Output of a DFT surrogate for possibly hypothetical materials.

Formula & Functional & Remark & Ideal work of separation (W_sep) [J/m2] \\
\hline
Os (0001)/SrF₂ (110) & ML-r2SCAN+rVV10 & this method failed a lab check & 0.5 \\
CuAu (101)/LaOBr (001) & ML-r2SCAN+rVV10 & this method failed a lab check & 0.4 \\
Cd(0001) on SiO2(110) (rutile structure) & ML-r2SCAN+rVV10 & this method failed a lab check & 0.5 \\
Zr(0001) on TiC(110) (rock salt structure) & ML-r2SCAN+rVV10 & this method failed a lab check & 5.2 \\
Zn (0001)/NiGe (111) & ML-r2SCAN+rVV10 & this method failed a lab check & 1.6 \\
Al (001)/LiCl (110) & ML-r2SCAN+rVV10 & this method failed a lab check & 0.3 \\
CoAl (110)/TaB (101) & ML-r2SCAN+rVV10 & this method failed a lab check & 4.0 \\
Na (110)/PtCoO₂ (01−12) & ML-r2SCAN+rVV10 & this method failed a lab check & 1.8 \\
Sn (100)/corundum-type Ga₂O₃ (0001) & ML-r2SCAN+rVV10 & this method failed a lab check & 0.8 \\
Ag (001)/TaC (110) & ML-r2SCAN+rVV10 & this method failed a lab check & 2.5 \\
Ru (0001)/YAlO₃ (001) & ML-r2SCAN+rVV10 & this method failed a lab check & 1.7 \\
Pd (001)/Ca-ended CaTiO₃ (010) & ML-r2SCAN+rVV10 & this method failed a lab check & 1.2 \\
Hf (0001)/ZrN (001) & ML-r2SCAN+rVV10 & this method failed a lab check & 3.0 \\
Cu₃Au (111)/NaTaO₃ (120) & ML-r2SCAN+rVV10 & this method failed a lab check & 0.6 \\
Au (001)/VC (110) & ML-r2SCAN+rVV10 & this method failed a lab check & 2.7 \\
CuPd (110)/Ta₂C (01−11) & ML-r2SCAN+rVV10 & this method failed a lab check & 3.8 \\
In(101) on TaB(101) (CrB structure) & ML-r2SCAN+rVV10 & this method failed a lab check & 2.3 \\
Au (001)/Ti₂N (111) & ML-r2SCAN+rVV10 & this method failed a lab check & 2.9 \\
Rh (001)/polar orthorhombic hafnia-type ZrO₂ (100) & ML-r2SCAN+rVV10 & this method failed a lab check & 1.9 \\
Pd (001)/MoSi₂ (101) & ML-r2SCAN+rVV10 & this method failed a lab check & 4.5 \\
Pb (111)/YB₆ (111) & ML-r2SCAN+rVV10 & this method failed a lab check & 0.8 \\
Ru (0001)/α-cristobalite-type SiO₂ (001) & ML-r2SCAN+rVV10 & this method failed a lab check & 2.3 \\
CuZn(110) on CaSnO3(001) (orthorhombic perovskite structure) & ML-r2SCAN+rVV10 & this method failed a lab check & 1.4 \\
Ag (111)/MoSi₂ (101) & ML-r2SCAN+rVV10 & this method failed a lab check & 2.4 \\
Zn (0001)/SrF₂ (110) & ML-r2SCAN+rVV10 & this method failed a lab check & 0.4 \\
Rh(111) on WSi2(101) (molybdenum disilicide structure) & ML-r2SCAN+rVV10 & this method failed a lab check & 4.8 \\
Mo (110)/YSi (010) & ML-r2SCAN+rVV10 & this method failed a lab check & 2.8 \\
CuPd(110) on LiTaO3(11−20) (lithium niobate structure) & ML-r2SCAN+rVV10 & this method failed a lab check & 1.2 \\
W (110)/PdCoO₂ (01−12) & ML-r2SCAN+rVV10 & this method failed a lab check & 3.5 \\
CuZn (110)/TaB (111) & ML-r2SCAN+rVV10 & this method failed a lab check & 3.5 \\
Zn (0001)/W₂C (101) & ML-r2SCAN+rVV10 & this method failed a lab check & 2.6 \\
Fe (110)/LaScO₃ (001) & ML-r2SCAN+rVV10 & this method failed a lab check & 1.8 \\